Machine-learning estimates, not calculations

pyrite CoS₂ (100)/WC-type ZrTe (101̄0) | ML-r2SCAN+rVV10 | work of separation: 0.66 J/m^2
Pm-3m NdCd(111) on P-3m1 La2O3(0001) | ML-r2SCAN+rVV10 (remark: this method failed a lab check: work of separation) | work of separation: 1.24 J/m^2
tetragonal ZrS (001)/orthorhombic NiGe (001) | ML-r2SCAN+rVV10 | work of separation: 1 J/m^2
fcc Pb (100)/cubic Ge (111) | ML-r2SCAN+rVV10 (remark: this method failed a lab check: work of separation) | work of separation: 1.33 J/m^2
tetragonal W₂B (001)/rock-salt LiF (100) | ML-r2SCAN+rVV10 (remark: this method failed a lab check: work of separation) | work of separation: 0.68 J/m^2
tetragonal CuGaSe₂ (103)/trigonal La₂O₂Se (011̄1) | ML-r2SCAN+rVV10 | work of separation: 0.57 J/m^2
Fm-3m PrH2(111) on I4/m Nb5Se4(100) | ML-r2SCAN+rVV10 | work of separation: 0.91 J/m^2
cubic CoSi (111)/rhombohedral AgScO₂ (0001) | ML-r2SCAN+rVV10 (remark: this method failed a lab check: work of separation) | work of separation: 2.63 J/m^2
Na (110) on SnO₂ (101) | ML-r2SCAN+rVV10 (remark: this method failed a lab check: a work of adhesion's change between two substrates) | work of separation: 2.12 J/m^2
rock-salt TbTe (100)/monoclinic ZnWO₄ (010) | ML-r2SCAN+rVV10 (remark: this method failed a lab check: work of separation) | work of separation: 0.96 J/m^2
P42/mnm TaO2(110) on Fm-3m Rh2P(111) | ML-r2SCAN+rVV10 | work of separation: 1.64 J/m^2
Cu (111) on α-cristobalite-type SiO₂ (001) | ML-r2SCAN+rVV10 (remark: this method failed a lab check: a work of adhesion's change between two substrates) | work of separation: 1.51 J/m^2
Rh (111) on ZrN (110) | ML-r2SCAN+rVV10 (remark: this method has passed no lab check, and failed one on pairs that react) | work of separation: 4.14 J/m^2
hcp Os (0001)/orthorhombic ScAlN₂ (110) [wurtzite (10-10)] | ML-r2SCAN+rVV10 (remark: this method failed a lab check: work of separation) | work of separation: 2.57 J/m^2
hexagonal NbAu₂ (101̄0)/bcc Ta (100) | ML-r2SCAN+rVV10 | work of separation: 4.6 J/m^2
cubic ZrMo₂ (111)/PbFCl-type BaHBr (001) | ML-r2SCAN+rVV10 (remark: this method failed a lab check: work of separation) | work of separation: 0.84 J/m^2
Pm-3m SrHg(100) on R-3 CaSnO3(0001) | ML-r2SCAN+rVV10 (remark: this method failed a lab check: work of separation) | work of separation: 1.41 J/m^2
orthorhombic CaTi₂O₄ (001)/B2 VTc (100) | ML-r2SCAN+rVV10 | work of separation: 3.12 J/m^2
tetragonal Zr₃Ge (100)/tetragonal Zr₃Si (100) | ML-r2SCAN+rVV10 | work of separation: 4.37 J/m^2
cubic PtP₂ (100)/tetragonal Ba₃In₂O₆ (001) | ML-r2SCAN+rVV10 | work of separation: 1.64 J/m^2
InSe (0001) (P6̄m2)/trigonal MgI₂ (0001) | ML-r2SCAN+rVV10 | work of separation: 0.22 J/m^2
R-3m Bi2Te3(0001) on R-3m B(10-11) | ML-r2SCAN+rVV10 | work of separation: 1.6 J/m^2
hexagonal YB₂ (101̄0)/cubic HoTl (110) | ML-r2SCAN+rVV10 | work of separation: 3.28 J/m^2
Pm-3m TaIr3(100) on P63/mmc Ru(10-10) | ML-r2SCAN+rVV10 | work of separation: 6.33 J/m^2
cubic CoSi (100)/cubic TmAu (100) | ML-r2SCAN+rVV10 | work of separation: 3.37 J/m^2
Pm-3m YZn(100) on Pnnm Ti2Se(100) | ML-r2SCAN+rVV10 | work of separation: 2.93 J/m^2
Pm-3m AuZn(111) on Pnma Bi2S3(100) | ML-r2SCAN+rVV10 (remark: this method failed a lab check: work of separation) | work of separation: 0.64 J/m^2
P4/mbm Hf3Ge2(110) on Pbcn V2C(110) | ML-r2SCAN+rVV10 | work of separation: 4.79 J/m^2
Al₃Sc (111) on NaTaO₃ (010) | ML-r2SCAN+rVV10 (remark: this method failed a lab check: a work of adhesion's change between two substrates) | work of separation: 0.84 J/m^2
hexagonal Be (0001)/cubic ScB₁₂ (111) | ML-r2SCAN+rVV10 | work of separation: 4.45 J/m^2
cubic ScPd₃ (110)/perovskite GdScO₃ (001) | ML-r2SCAN+rVV10 (remark: this method failed a lab check: work of separation) | work of separation: 2.34 J/m^2
tetragonal TiAl (001)/delafossite PtCoO₂ (112̄0) | ML-r2SCAN+rVV10 | work of separation: 4.94 J/m^2